Within ML-r²SCAN, Sr2Pt4GaGe3 (P-4m2) is found to have an interband contribution to ε2 at 1.5 eV of 19.8.